Neither calculated nor measured, every value below is a machine-learned model's estimate of what the named method would find. Some random noise has been added.

This section concerns the interface between RuAl(110) and LaAlO₃(101̄4) containing 12.3 atoms of phosphorus per square nanometre (remark: this method failed a lab check: a work of adhesion's change between two substrates), whose relaxed work of separation (cost per unit area of detaching the film, with the impurity on the more favourable face) in surrogate r2SCAN+rVV10 is 1.1 J/m^2.
Next is the Au(001)/IrO₂(101) junction incorporating 9.2 atoms/nm² of hydrogen (remark: not checked against measurements), where surrogate r2SCAN puts the impurity-modified work of separation at 0.6 J/m^2.
Density functional theory with surrogate r2SCAN puts the relaxed work of separation for a layer of Rh(001) on a substrate of LiNbO₃(112̄0) with fluorine impurities at 6.1e14 cm⁻² sandwiched between them (remark: not checked against measurements) at 1.4 J/m^2.
For the interface between Pt(111) and La₂O₃(0001) containing boron at an areal density of 7.5 nm^-2 (remark: this method failed a lab check: a work of adhesion's change between two substrates), surrogate r2SCAN+rVV10 gives the work of separation as 2.18 J/m^2.
The impurity-modified work of separation that surrogate r2SCAN assigns to Ag(111) in contact with tetragonal zirconia-structured ZrO₂(001) across an interface containing 5.4e14 atoms/cm² of oxygen (remark: not checked against measurements) is 1.04 J/m^2.
In this work, the relaxed work of separation (cost per unit area of detaching the film, with the impurity on the more favourable face) for Cu(111) deposited over chlorine impurities at 9.8e14 cm⁻² on B-terminated ReB₂(0001) (remark: not checked against measurements) at the surrogate r2SCAN level is 0.5 J/m^2.
The short answer is that the surrogate r2SCAN relaxed film-substrate work of separation for the Ru(0001)-on-Si-terminated La₂SiO₅(010) interface carrying magnesium at a dose of 1.1e15 cm^-2 (remark: not checked against measurements) is 0.91 J/m^2.
Checked the surrogate r2SCAN+rVV10 relaxed work of separation (impurity left on the energetically preferred surface) for an overlayer of Au(111) on TiO2-terminated SrTiO₃(001) with 1.2e15 aluminum atoms per square centimetre at the buried interface (remark: this method failed a lab check: a work of adhesion's change between two substrates) and got 1.46 J/m^2.
